Compound	Symmetry	Functional	Formation energy [eV/atom]
rhombohedral La9Cu2Pd3Au3	R3	ML-r2SCAN+rVV10	-0.59
monoclinic Sr4Ge5Si2	P2/m	ML-DFT-r2SCAN	-0.52
rhombohedral Sr7Bi6SeF30	R-3	ML-DFT-r2SCAN	-3.29
K4NaCaNi6O12	P1	ML-r2SCAN+U	-1.41
BiCrF6	R-3	ML-r2SCAN+U	-2.79
HgGa2S2	P63/mmc	ML-r2SCAN+rVV10	-0.57
NaSrCaIO6	P21/c	ML-DFT-r2SCAN	-1.97
LiCd2GaSe4	I-4	ML-r2SCAN+rVV10	-0.88
orthorhombic Cr15Ce48FeN16	Fmm2	ML-DFT-r2SCAN	-0.55
YIr5Ge2	Immm	ML-DFT-r2SCAN	-0.46
orthorhombic YBi3Ni2	Cmmm	ML-DFT-r2SCAN	-0.27
tetragonal YRhO3	I4/m	ML-DFT-r2SCAN	-2.34
tetragonal CuHgSe2	I-42d	ML-DFT-r2SCAN	-0.19
triclinic CoNb8V3O32	P1	ML-DFT-r2SCAN	-2.50
Cd2Hg14BrN8Cl7	P21/c	ML-r2SCAN+D4	-0.18
Cu4MnSi2S7	C2	ML-DFT-r2SCAN	-0.64